Estimates, from a fitted model

Columns: ML-estimated highest phonon frequency [cm^-1]; ML-estimated bulk modulus [GPa]; ML-estimated shear modulus [GPa]
Y4N5 (Pbam) is 681 141 86
Al5Cl9 is 529 9.7 5.4
NaHfPd2AuC3 is 1172 115 41.0
Hg0.07Zn0.93S is 338 75 31.0
K2MnH9 is 1955 18.2 11.7
Mg2Sb0.65P1.35O7 is 1189 113 59
Ga2CuRh is 244 152 62
Sc6SiBi2 is 331 73 43.0
NiCrS4 is 465 81 55
La5Br0.92N0.08O10 is 698 115 46.8
Ca2Rb2H8Ga2Si3 is 1483 29.5 21.8
Mn3GaBrO10 is 826 71 41.0
SrReF9 is 815 25.1 14.1
CsFe2AgI6Cl2 is 255 13.3 6.4
Yb2MnNiO6 is 635 181 78
orthorhombic CsSiSeN (Pnma, No. 62) is 1244 23.7 10.6
GaAs0.12P0.88 is 381 84 54
Ba0.72Cu0.28MoO4 is 970 60 27.6
Pb2BaSi2O7 is 1027 57 31.4
Hg0.92Zn0.08Cr2S4 is 397 94 31.7
Ga2GeO5 is 957 135 66
TbFeS3 is 361 82 38.2
Cs9NO3 is 386 15.2 5.5
HgIn2O4 is 618 155 43.0
AgOsS3 is 401 85 31.8
Sr2LuFeO5 is 696 119 57
CoS3 is 475 92 72
NbBiGe2O8 is 929 110 53
GaN3 is 1768 52 31.9
Tm2Mg3Cr3MoO18 is 974 91 38.3
SrH2SeO5 is 2117 48.9 23.0
K3Ti2Nb3O13 is 935 105 49.8